Rough figures, taken from calculations and perturbed at random

Within approximate HSE06, a F interstitial beside Ti in place of one Zr atom in monoclinic ZrO2 (remark: Ti_Zr–F_i(+1) can rearrange into a lower defect; Ti_Zr–F_i(+1) is lower with its parts further apart; the host may rearrange around Ti_Zr–F_i(+1); a lower state of Ti_Zr–F_i(+1) may be missing; Ti_Zr–F_i can rearrange into a lower defect; F_i(+1) can rearrange into a lower defect; F_i can rearrange into a lower defect) is found to have a charge-conserving binding energy for Ti_Zr(0) + F_i(+1) → Ti_Zr–F_i(+1) of -0.12 eV.
The Mg_Hf-Sr_Hf pair in polar orthorhombic HfO2 was studied in approximate HSE06 (remark: the host may rearrange around Mg_Hf–Sr_Hf(0); the host may rearrange around Mg_Hf(0)), where its neutral-state association energy equals 1.8 eV.
Titanium migration by the vacancy mechanism in Ga2O3 (space group C2/m) (β-phase, on Ga's site, paired with a vacancy of Ga, charge -2) was studied in approximate r2SCAN, where its kinetic barrier to long-range diffusion (along [0 1 0]) equals 2.22 eV.
Within approximate HSE06, S on N's site next to S on N's site in wurtzite GaN (space group P63mc) is found to have a binding energy with pair and constituents neutral of -0.39 eV.
The N monovacancy immediately neighbouring the Hf_Si substitutional defect in β-Si3N4 was studied in approximate HSE06, where its location of ε(-2/-3) above the valence band edge equals 5.64 eV.
Within approximate HSE06, N migration by the vacancy mechanism in Al2O3 (space group C2/m) (θ-phase, on O's site, paired with a vacancy of O, charge -1) (remark: At the highest saddle the closed shell isn't the lowest electronic state) is found to have a migration barrier (along [0 1 0]) of 4.36 eV.
Within approximate HSE06, the Na_Be–V_Be complex carrying total charge -3 in wurtzite BeO (remark: The guest and the vacancy have formal charges of one sign, so they may repel, and be kept together only by the definition) is found to have an energy barrier for diffusion (excluding formation) (within the (0 0 1) plane) of 2.16 eV.
Within approximate HSE06, one S atom in place of a host C atom adjacent to Si at a site normally held by C in 4H-SiC (space group P63mc) is found to have a binding energy of the +1 complex of -0.03 eV.
Within approximate HSE06, Y occupying one Al site next to O on the N sublattice in wurtzite AlN is found to have a stabilization energy of the pair in O_N(-1) + Y_Al(0) → O_N–Y_Al(-1) of 0.89 eV.
B substituting for Ge next to a F atom at an interstitial site in α-Ge was studied in approximate HSE06, where its binding energy (positive if they attract) (Fermi level at the valence band's top) equals 0.51 eV.
The nearest-neighbour configuration of the Ag_Zn substitutional defect and the F-on-O substitution in wurtzite ZnO (space group P63mc) was studied in approximate HSE06, where its binding energy evaluated at the valence band's top equals -0.02 eV.
Within approximate HSE06, substitutional Li on the Zn site with F at a site normally held by O as its nearest neighbour in crystalline InGaZnO4, with Ga and Zn ordered in rows is found to have a neutral binding energy of 2.98 eV.
The Se_Si-Te_Si complex in silicon was studied in approximate HSE06, where its fixed-charge binding energy for Se_Si(0) + Te_Si(+1) → Se_Si–Te_Si(+1) equals 1.7 eV.
Nitrogen in place of one tellurium atom next to nitrogen replacing a tellurium atom in cubic ZnTe was studied in approximate HSE06, where its equilibrium binding energy at the conduction band's bottom equals -0.99 eV.
Within approximate HSE06, C on O's site next to Ti on In's site in bixbyite In2O3 (space group Ia-3) is found to have a thermodynamic +2/+1 level above the valence band of 2.75 eV.
Within approximate HSE06, C on the Si site paired with a Li_i interstitial in α-quartz SiO2 (space group P3221) (remark: C_Si–Li_i can rearrange into a lower defect) is found to have a binding energy of the neutral pair of 2.01 eV.